1. Ru4Y5La in P4/mmm: ML-r²SCAN lowest plasma frequency ω_p 3.68 eV